{"compound": "Y5CuGe4Bi16", "space_group": "P4", "method": "ML-r2SCAN+rVV10", "DOS at E_F [per eV per atom]": 0.37}
{"compound": "Ga2AgCa", "space_group": "Cmcm", "method": "ML-r²SCAN", "650 nm reflectance [%]": 58}
{"compound": "OsP2(101) deposited on HfSe3(001)", "method": "ML-r2SCAN+rVV10 with HSE06 band edges", "barrier height for electrons going from the substrate to the film [eV]": 0.6}
{"compound": "Pd6Si2Ga", "space_group": "P-62m", "method": "ML-r²SCAN", "resistivity–mean free path product along the worst axis [×10⁻¹⁶ Ω m²]": 16}
{"compound": "Sn2BeBaTe3S3", "space_group": "C2/c", "method": "ML-r2SCAN+rVV10", "splitting of the top two valence bands [eV]": 0.11}
{"compound": "Zn2NaRbO3", "space_group": "P42/mnm", "method": "ML-r²SCAN", "elastic constant C66 [GPa]": 33}
{"compound": "GaAu6Ge2", "space_group": "C2/m", "method": "ML-r²SCAN", "first (lowest) plasmon energy [eV]": 11}
{"compound": "GeGaCrO4", "space_group": "P4122", "method": "ML-r²SCAN", "magnetic moment [Bohr magnetons per atom]": 0.00}
{"compound": "Mo2NiAlCa2O9", "space_group": "R3m", "method": "ML-r²SCAN", "Θ_D from the first moment of the phonon DOS [K]": 705}
{"compound": "Mg3BaSe4", "space_group": "P-42m", "system": "Ru incorporated on the Ba sublattice, in the growth that favours it most", "method": "ML-r2SCAN+rVV10 with HSE06 band edges", "remark": "further charges may be stable", "formation energy at the VBM for charge state -1 [eV]": 3.8}
{"compound": "ordered Sr0.5Ba0.5", "space_group": "P-62m", "method": "ML-r2SCAN+rVV10", "largest frequency gap in the phonon band structure [cm^-1]": 10}
{"compound": "PbSnP2O8", "space_group": "P21/c", "method": "ML-r²SCAN", "Frohlich constant for electrons": 5}
{"compound": "In5MgSi2S", "space_group": "Ama2", "method": "ML-r²SCAN", "reflection dip wavelength λ_dip [nm]": 546}
{"compound": "Gd2O2(SO4)", "space_group": "I-42m", "method": "ML-r2SCAN shifted to the HSE06 gap", "RI (long-wavelength limit)": 1.8}
{"compound": "Zn3Y", "space_group": "C2/m", "method": "ML-r²SCAN", "solar absorptance α_s (opaque) [%]": 39}
{"compound": "In2Mg7", "space_group": "P-31m", "method": "ML-r²SCAN", "F_vib(200 K) [meV/atom]": 2}